Estimated by a model fitted to DFT

w-AlN, 1NN complex of one Sr atom in place of a host Al atom with a single O interstitial; ML-HSE06; binding energy (attraction positive) for Sr_Al(+1) + O_i(+1) → Sr_Al–O_i(+2) 0.9 eV
Al2O3, +3 state of interstitially diffusing N, θ-phase; ML-predicted r2SCAN; migration barrier 1.01 eV
wurtzite GaN [P63mc], Mn replacing a Ga atom next to Zn replacing a Ga atom; ML-predicted HSE06; binding energy (positive if they attract) (between neutral defects) 1.19 eV
monoclinic Ga2O3, Ag_Ga-In_Ga complex; surrogate HSE06; complex binding energy, Ag_Ga(0) + In_Ga(0) → Ag_Ga–In_Ga(0) 0.03 eV
4H-SiC [P63mc], Ga on C's site next to Ti on Si's site; ML-HSE06; neutral-state association energy 0.62 eV
Y2O3 [Ia-3], Na(Y) diffusing via V(Y) in the -5 charge state, bixbyite; ML-predicted HSE06; long-range migration barrier 2.3 eV
zinc-blende GaSb, nearest-neighbor pair of an oxygen interstitial and a Ca_Ga substitution; estimated HSE06; binding energy (Fermi level at the valence band's top) 0.26 eV
HfZrO4 [Pc], nearest-neighbour pair of Hf substituting for O and the Be-on-Zr substitution, an ordered alloy; ML-HSE06 (remark: shallow levels aren't counted); thermodynamic +2/0 level above the valence band 3.79 eV
ZnS [F-43m], vacancy-assisted Mo on Zn sites (with V_Zn) with charge +2, zinc-blende; ML-HSE06; activation energy for migration 1.97 eV
monoclinic HfO2 [P21/c], V_O-N_i complex; ML-estimated HSE06; binding energy (positive if they attract) (v_O(+2) + N_i(+3) → v_O–N_i(+5)) -0.52 eV
In0.5Ga0.5As, with In and Ga in alternate (001) planes (the real alloy is mostly random), Ge on Ga's site next to Si on As's site; estimated HSE06; stabilization energy of the pair in Ge_Ga(+1) + Si_As(-1) → Ge_Ga–Si_As(0) 0.56 eV
rutile SnO2, Be on Sn's site next to interstitial H; ML-HSE06 (remark: shallow levels aren't counted); ε(+1/0) − E_V 0.74 eV